Estimated by a model fitted to DFT

When the silver–oxygen complex (Ag(Hf)–O(i)) in monoclinic hafnia is calculated with surrogate HSE06, the association energy ((Ag(Hf)–O(i))′′ formed from Ag(Hf)′′ + O(i)×, positive = bound) is 0.79 eV.
When the boron–nitrogen complex (B(C)–N(i)) in 4H-silicon carbide is calculated with estimated HSE06, the association energy (neutral pair from neutral constituents, positive = bound) is 2.21 eV.
We ran surrogate HSE06 on the carbon–gallium complex (C(O)–Ga(O)) in theta-aluminum oxide (remark: shallow levels aren't counted) and found that its (+/0) donor level above the valence band is 3.63 eV.
We ran estimated HSE06 on the scandium–tellurium complex (Sc(Al)–Te(N)) in 2H-aluminum nitride (remark: shallow levels aren't counted) and found that its (0/-) acceptor level above the valence band is 5.52 eV.